AuO6SbZn2 in Cccm, no. 66 | ML-r2SCAN+rVV10 shifted to the HSE06 gap | η_max of an ideal 0.5 μm thick solar cell (direct transitions only) 2.2 %
Ba4Ti4O11 in P1 | ML-r2SCAN shifted to the HSE06 gap | η_max of an ideal 0.5 μm thick solar cell (direct transitions only) 26.9 %
TlCrGeS3 in P21/m | ML-r2SCAN shifted to the HSE06 gap | η_max of an ideal 0.5 μm thick solar cell (direct transitions only) 19.0 %
F10N4Na5NbPt2 in P-1, no. 2 | ML-r2SCAN shifted to the HSE06 gap | η_max of an ideal 0.5 μm thick solar cell (direct transitions only) 5.2 %
BiCdFeSe5 in P21/c | ML-r2SCAN+U shifted to the HSE06 gap | η_max of an ideal 0.5 μm thick solar cell (direct transitions only) 23.6 %
Cl6Cs2GeMg in Fm-3m, no. 225 | ML-r2SCAN+U+rVV10 shifted to the HSE06 gap | η_max of an ideal 0.5 μm thick solar cell (direct transitions only) 0.0 %
CaSb2Zn2 in P-3m1, no. 164 | ML-r2SCAN+rVV10 shifted to the HSE06 gap | η_max of an ideal 0.5 μm thick solar cell (direct transitions only) 5.3 %
Cr3P3Sc4Se19Sn in P-1, no. 2 | ML-r2SCAN+rVV10 shifted to the HSE06 gap | η_max of an ideal 0.5 μm thick solar cell (direct transitions only) 22.9 %
N2SeTe2Y4 in C2/m, no. 12 | ML-r2SCAN shifted to the HSE06 gap | η_max of an ideal 0.5 μm thick solar cell (direct transitions only) 19.0 %
C3Ca2N2Ti in Pm, no. 6 | ML-r2SCAN shifted to the HSE06 gap | η_max of an ideal 0.5 μm thick solar cell (direct transitions only) 18.8 %
Cl7Mo3Se in P3m1, no. 156 | ML-r2SCAN+rVV10 shifted to the HSE06 gap | η_max of an ideal 0.5 μm thick solar cell (direct transitions only) 3.4 %
BaBrF in C2, no. 5 | ML-r2SCAN shifted to the HSE06 gap | η_max of an ideal 0.5 μm thick solar cell (direct transitions only) 0.0 %
As2BiO8Y in I-4m2, no. 119 | ML-r2SCAN shifted to the HSE06 gap + spin-orbit coupling | η_max of an ideal 0.5 μm thick solar cell (direct transitions only) 0.1 %
Pb2Sb3O9Br in P-3 | ML-r2SCAN+rVV10 shifted to the HSE06 gap | η_max of an ideal 0.5 μm thick solar cell (direct transitions only) 0.5 %
LiRhSe2 in P-3m1 | ML-r2SCAN shifted to the HSE06 gap | η_max of an ideal 0.5 μm thick solar cell (direct transitions only) 22.4 %
In2Mo6Se7 in R3, no. 146 | ML-r2SCAN shifted to the HSE06 gap | η_max of an ideal 0.5 μm thick solar cell (direct transitions only) 17.2 %